ML estimates for known or invented materials (not simulated directly)

MgCrF6 (P312) by ML-r²SCAN+U => me* 17.5 m0
MnFePd2 (Cmmm) by ML-r²SCAN => electron-phonon resistivity at 300 K 8.7 μΩ cm
GaBSb2 (P-3) by ML-r²SCAN+rVV10, from the Fermi surface => directionally averaged Drude plasma energy 2.18 eV
a-Al2O3 covered by largely disordered Ru3Cd by ML-r²SCAN (remark: a learned potential made the glass) => unrelaxed W_sep 1.44 J/m²